Approximate values from a learned model for materials that may not exist (not first-principles results).

Compound, Space group, System, Method, Remark, Result
Ca2PbS4, "Cmcm, no. 63", (010) surface plane, ML-r²SCAN+rVV10, -, ionization energy 5.96 eV
"AgNbO3/AgTaO3 interface, coherently strained to (001)-oriented KTaO3", -, -, an ML model of a dielectric-dependent hybrid with spin–orbit coupling, this method failed a lab check, electron barrier from the first layer into the second 0.77 eV
Sn2BiF, "P-1, no. 2", -, ML-HSE06, -, predicted band gap 0.00 eV
ScCuGa2, "Cmcm, no. 63", "neutral V_Ga defect, gallium-rich environment", ML-r²SCAN, -, formation energy 1.51 eV
Cs3In2P3, "P21/m, no. 11", In_i defect, ML-r²SCAN+rVV10 with HSE06 band edges, further charges may be stable, transition level above valence band (0/-1) 1.49 eV
Co8Ni, "I4/mmm, no. 139", -, ML-r²SCAN, -, plasma frequency 6.84 eV
hafnium oxide, "P-3m1, no. 164", Mn_Hf defect, ML-r²SCAN+rVV10 with HSE06 band edges, further charges may be stable, transition level above valence band (0/-1) 2.32 eV
La3NiAu3, "Imm2, no. 44", -, ML-r²SCAN, -, formation energy -0.73 eV/atom
copper tantalum selenide, "C2, no. 5", -, ML-r²SCAN and r²SCAN+rVV10, -, static dielectric constant 7.9
Hf4NiCuP2, "Pm, no. 6", -, ML-r²SCAN, -, plasma frequency 3.31 eV
Sr4Bi2O, "I4mm, no. 107", La_Sr defect, "an ML model of the study of a defect (r²SCAN+rVV10, against HSE06's band edges)", further charges may be stable, "defect's formation energy in mid-gap, under the growth that favours it -0.30 eV"
amorphous 33.3Y2O3-66.7MgO (mol%), -, -, ML-r²SCAN with HSE06's shift, a learned potential made the glass; this method failed a lab check, predicted Tauc gap 4.92 eV
LaRhAsO, "P4/nmm, no. 129", (001) surface plane, ML-r²SCAN, -, adsorption energy of F by r2SCAN -2.46 eV
K3Bi2ScTe6, "C2/m, no. 12", -, ML-HSE06, -, predicted band gap 2.13 eV
Ge(111)/TiH2 interface, -, -, ML-r²SCAN, -, interface energy 0.94 J/m²
Ba2GaRhTe5, "Cmc21, no. 36", -, ML-r²SCAN+rVV10, -, hole mass 0.92 m_e
amorphous As36Si17Ga6S28Te13, -, -, ML-r²SCAN+D3, a learned potential made the glass, formation energy -0.21 eV/atom
ScZn on β-Ga2O3(100), -, -, ML-r²SCAN, -, interface energy -4.29 J/m²
Ti6Li12O2N2, P-1, -, ML-HSE06, -, predicted band gap 0.00 eV
"Ga0.8125Al0.1875N/In0.125Al0.5Ga0.375N interface, coherently strained to (10−10)-oriented Al0.625Ga0.375N", -, -, ML-HSE06 with spin–orbit coupling, this method failed a lab check, hole barrier from the first layer into the second 0.03 eV
Pd3Pt2Zn, "Cmmm, no. 65", -, ML-r²SCAN, -, phonon-limited resistivity at 300 K 13.8 μΩ cm
aluminum antimonide, "C2/c, no. 15", (112) surface plane, ML-r²SCAN, -, surface energy 0.52 J/m2
amorphous Sb25As20Te55, -, -, ML-r²SCAN with HSE06's shift, a learned potential made the glass; this method failed a lab check, predicted Tauc gap 0.63 eV
In6CoS5, "C2/m, no. 12", -, ML-r²SCAN, -, predicted band gap 0.00 eV
"GaP0.0625As0.9375/Ga0.625Al0.375As interface, coherently strained to (001)-oriented InP", -, -, ML-HSE06 with spin–orbit coupling, this method failed a lab check, hole barrier from the first layer into the second 0.20 eV
MgZn2, I41/amd, -, ML-r²SCAN, -, phonon-limited resistivity at 300 K 9.6 μΩ cm
Ru4InBi2Sb, I4/mmm, -, ML-r²SCAN+rVV10, -, plasma frequency 3.76 eV
Nb2CS2–monolayer ZrNCl interface, -, -, ML-r²SCAN+rVV10, -, unrelaxed work of separation 0.25 J/m²
Ca2MgIn, "Cmcm, no. 63", -, ML-r²SCAN, -, formation energy -0.35 eV/atom
La2AlIn5Ga8Au, "P-62m, no. 189", -, ML-r²SCAN, -, plasma frequency 4.51 eV
LaAuTeS, "Pbcm, no. 57", -, ML-r²SCAN+rVV10, without LO-TO splitting, highest zone-center phonon frequency 291 cm-1
amorphous Sb24Si44Se24Te8, -, -, ML-r²SCAN+rVV10, a learned potential made the glass, formation energy -0.01 eV/atom